ML estimates for known or invented materials (not simulated directly):

- ordered Ba₀.₅Ca₀.₅PtTe (P31m): ML-r2SCAN average speed of sound 1.93 km/s
- Fe4LaC3 (P4/mmm): ML-r2SCAN average speed of sound 3.57 km/s